These calculated values have been blurred a little, so none is exact

| Formula | Symmetry | Case | Functional | Remark | +1/-1 level below the conduction band minimum [eV] |
|---|---|---|---|---|---|
| monoclinic HfO2 | P21/c | substitutional S on the O sublattice paired with a H atom at an interstitial site | approximate HSE06 | a level of S_O–H_i may be missing | 1.37 |